tetragonal Cs<sub>3</sub>HfZr<sub>2</sub>Ag<sub>3</sub>Te<sub>3</sub>S<sub>6</sub> (I4/mmm, no. 139) by ML-DFT (r2SCAN) → E<sub>coh</sub> with spin-orbit coupling 4.15 eV per atom
MgCdS2 (Pmc21) by ML-DFT (r2SCAN) → ionic part of the relative permittivity 3.05
monoclinic BiMnSnO<sub>6</sub> (Pc, no. 7) by ML-r2SCAN+U → estimated band gap with SOC 0.20 eV
trigonal Ir<sub>3</sub>Sn<sub>2</sub> (P-3m1, no. 164) by ML-DFT (r2SCAN) → spectral reflectance R(λ) at 450 nm 47.4 %